| Formula | Symmetry | Functional | Remark | Predicted band gap [eV] |
|---|---|---|---|---|
| O4 Pb1 Zn2 | Imma | ML-DD-r2SCANH with spin-orbit coupling | - | 2.2 |
| Ga1 Lu1 Te2 | Pmc2₁ | ML-hybrid DFT (HSE06) | - | 0.2 |
| C3 N3 Rh1 Sr3 | P6₃/m | ML-hybrid DFT (HSE06) | - | 1.3 |
| C2 Li1 Mn1 O6 | P-1 | ML-hybrid DFT (HSE06) | - | 3.1 |
| Cd4SnAs4 | P-43m | ML-hybrid DFT (HSE06) | - | 0.0 |
| C13H11NNiO6 | P-1 | ML-hybrid DFT (HSE06) | - | 3.6 |
| Ag2 O2 Sr1 | I4₁/amd | ML-hybrid DFT (HSE06) | - | 3.0 |
| Cs2 Hf1 Rb2 S4 | P4₂/mcm | ML-hybrid DFT (HSE06) | - | 3.8 |
| Cl8 In1 Np1 Rb2 | C2/c | ML-hybrid DFT (HSE06) | - | 2.7 |
| Ag1 Sc1 Te4 V2 | R3m | ML-hybrid DFT (HSE06) | - | 1.3 |
| Dy5 S1 Se7 Sn1 | C2/m | ML-hybrid DFT (HSE06) | 4f levels left out | 0.3 |
| K3In2CoSnO8 | C2/c | ML-hybrid DFT (HSE06) | - | 3.6 |